At the ML model of a learned potential level, glassy Al$_{0.85}$Mg$_{0.15}$O$_x$N$_y$ (N/(N+O) = 0.14) shows a mass per unit volume of 2.91 g/cc.